# A fitted model's guesses for real and hypothetical materials

Within an ML model of a dielectric-dependent hybrid+SOC, β-AlGaO3/β-Al1.5Ga0.5O3 on β-Ga2O3(001) (remark: this method failed a lab check) is found to have a hole barrier from the first layer into the second of 0.2 eV.
Within an ML model of a dielectric-dependent hybrid+SOC, the Ca0.5Pb0.5SnO3/K0.5Na0.5SbO3 heterojunction on KTaO3(001) (remark: this method failed a lab check) is found to have a hole barrier from the first layer into the second of 1.2 eV.
Within an ML model of a dielectric-dependent hybrid+SOC, Ba0.5Sr0.5HfO3/YLuO3 on Ca0.5Pb0.5SnO3(001) (remark: this method failed a lab check) is found to have a hole barrier from the first layer into the second of -0.9 eV.
Within an ML model of a dielectric-dependent hybrid+SOC, the K0.5Na0.5TaO3/PbSnO3 heterojunction on KTaO3(001) (remark: this method failed a lab check) is found to have a hole barrier from the first layer into the second of -0.6 eV.
the β-Al0.75In0.25GaO3/β-Al1.5Ga0.5O3 heterojunction on β-AlIn0.25Ga0.75O3(001) was studied in an ML model of a dielectric-dependent hybrid+SOC (remark: this method failed a lab check), where its hole barrier from the first layer into the second equals 0.3 eV.
Within an ML model of a dielectric-dependent hybrid+SOC, the β-Al0.75In0.25GaO3/β-Al1.25Ga0.75O3 heterojunction on β-Al0.75Ga1.25O3(−201) (remark: this method failed a lab check) is found to have a hole barrier from the first layer into the second of 0.4 eV.
the PbHfO3/BaSnO3 heterojunction on Ba0.5Pb0.5HfO3(001) was studied in an ML model of a dielectric-dependent hybrid+SOC (remark: this method failed a lab check), where its hole barrier from the first layer into the second equals 1.2 eV.
Within an ML model of a dielectric-dependent hybrid+SOC, SrZr0.75Sn0.25O3/LaYO3 on K0.5Ag0.5TaO3(001) (remark: this method failed a lab check) is found to have a hole barrier from the first layer into the second of -0.6 eV.
Within an ML model of a dielectric-dependent hybrid+SOC, the SrZrO3/Ba0.5Pb0.5Sn0.5Ti0.5O3 heterojunction on PrScO3(001) (remark: this method failed a lab check) is found to have a hole barrier from the first layer into the second of -0.8 eV.
the BaSn0.5Ti0.5O3/LaAl0.25Sc0.75O3 heterojunction on SrZr0.75Sn0.25O3(001) was studied in an ML model of a dielectric-dependent hybrid+SOC (remark: this method failed a lab check), where its hole barrier from the first layer into the second equals -0.2 eV.
K0.5Ag0.5TaO3/Ca0.5Pb0.5Sn0.5Ti0.5O3 on SrGeO3(001) was studied in an ML model of a dielectric-dependent hybrid+SOC (remark: this method failed a lab check), where its hole barrier from the first layer into the second equals -0.9 eV.
Within an ML model of a dielectric-dependent hybrid+SOC, the KTaO3/AgNbO3 heterojunction on Ba0.5Pb0.5TiO3(001) (remark: this method failed a lab check) is found to have a hole barrier from the first layer into the second of -0.9 eV.
SrSnO3/SrSn0.75Ti0.25O3 on PbHf0.75Sn0.25O3(001) was studied in an ML model of a dielectric-dependent hybrid+SOC (remark: this method failed a lab check), where its hole barrier from the first layer into the second equals -0.2 eV.
the Sr0.5Pb0.5ZrO3/BaZrO3 heterojunction on PbZrO3(001) was studied in an ML model of a dielectric-dependent hybrid+SOC (remark: this method failed a lab check), where its hole barrier from the first layer into the second equals 1.1 eV.
the NaTa0.5Nb0.5O3/KTaO3 heterojunction on LaAl0.5Y0.5O3(001) was studied in an ML model of a dielectric-dependent hybrid+SOC (remark: this method failed a lab check), where its hole barrier from the first layer into the second equals 0.1 eV.
Within an ML model of a dielectric-dependent hybrid+SOC, the β-Al0.75In0.5Ga0.75O3/β-In0.5Ga1.5O3 heterojunction on β-In0.25Ga1.75O3(010) (remark: this method failed a lab check) is found to have a hole barrier from the first layer into the second of 0.0 eV.
the β-Al0.75Ga1.25O3/β-AlIn0.5Ga0.5O3 heterojunction on β-Al0.25Ga1.75O3(010) was studied in an ML model of a dielectric-dependent hybrid+SOC (remark: this method failed a lab check), where its hole barrier from the first layer into the second equals 0.0 eV.
Within an ML model of a dielectric-dependent hybrid+SOC, β-Al0.75In0.25GaO3/β-Al0.5Ga1.5O3 on β-AlIn0.25Ga0.75O3(−201) (remark: this method failed a lab check) is found to have a hole barrier from the first layer into the second of 0.1 eV.
Within an ML model of a dielectric-dependent hybrid+SOC, the β-Al0.5In0.25Ga1.25O3/β-AlGaO3 heterojunction on β-AlGaO3(001) (remark: this method failed a lab check) is found to have a hole barrier from the first layer into the second of 0.2 eV.
Within an ML model of a dielectric-dependent hybrid+SOC, the PbZr0.25Sn0.75O3/SrZrO3 heterojunction on SrTiO3(001) (remark: this method failed a lab check) is found to have a hole barrier from the first layer into the second of 1.0 eV.
BiInO3/BiScO3 on SrZrO3(001) was studied in an ML model of a dielectric-dependent hybrid+SOC (remark: this method failed a lab check), where its hole barrier from the first layer into the second equals 0.1 eV.
the NaTaO3/SrTiO3 heterojunction on SrTiO3(001) was studied in an ML model of a dielectric-dependent hybrid+SOC (remark: this method failed a lab check), where its hole barrier from the first layer into the second equals -0.6 eV.
Within an ML model of a dielectric-dependent hybrid+SOC, Sr0.5Pb0.5SnO3/Ca0.5Sr0.5Hf0.25Ti0.75O3 on Sr0.5Pb0.5HfO3(001) (remark: this method failed a lab check) is found to have a hole barrier from the first layer into the second of 0.3 eV.
the K0.5Na0.5Ta0.25Nb0.75O3/K0.5Ag0.5Ta0.25Sb0.75O3 heterojunction on SrTiO3(001) was studied in an ML model of a dielectric-dependent hybrid+SOC (remark: this method failed a lab check), where its hole barrier from the first layer into the second equals -0.2 eV.
the SrSnO3/Ba0.5Ca0.5SnO3 heterojunction on SrZr0.25Ti0.75O3(001) was studied in an ML model of a dielectric-dependent hybrid+SOC (remark: this method failed a lab check), where its hole barrier from the first layer into the second equals 0.0 eV.
the Sr0.5Ca0.5Hf0.75Sn0.25O3/K0.5Ag0.5SbO3 heterojunction on LaScO3(001) was studied in an ML model of a dielectric-dependent hybrid+SOC (remark: this method failed a lab check), where its hole barrier from the first layer into the second equals -1.0 eV.
Within an ML model of a dielectric-dependent hybrid+SOC, the β-AlGaO3/β-Al1.5In0.25Ga0.25O3 heterojunction on β-Al1.5In0.5O3(001) (remark: this method failed a lab check) is found to have a hole barrier from the first layer into the second of 0.2 eV.
Within an ML model of a dielectric-dependent hybrid+SOC, the KTa0.5Nb0.5O3/K0.5Na0.5NbO3 heterojunction on Ba0.5Pb0.5Hf0.25Sn0.75O3(001) (remark: this method failed a lab check) is found to have a hole barrier from the first layer into the second of -0.1 eV.
Within an ML model of a dielectric-dependent hybrid+SOC, the Ba0.5Sr0.5Zr0.25Sn0.75O3/NaNb0.5Sb0.5O3 heterojunction on KTa0.5Nb0.5O3(001) (remark: this method failed a lab check) is found to have a hole barrier from the first layer into the second of -0.2 eV.
Within an ML model of a dielectric-dependent hybrid+SOC, the LaGaO3/CaZr0.75Ti0.25O3 heterojunction on K0.5Ag0.5NbO3(001) (remark: this method failed a lab check) is found to have a hole barrier from the first layer into the second of 0.3 eV.
the SrSnO3/NaNb0.75Sb0.25O3 heterojunction on SrSnO3(001) was studied in an ML model of a dielectric-dependent hybrid+SOC (remark: this method failed a lab check), where its hole barrier from the first layer into the second equals -0.5 eV.
Within an ML model of a dielectric-dependent hybrid+SOC, CaSn0.5Ti0.5O3/PbSnO3 on Ca0.5Pb0.5Sn0.5Ti0.5O3(001) (remark: this method failed a lab check) is found to have a hole barrier from the first layer into the second of -1.0 eV.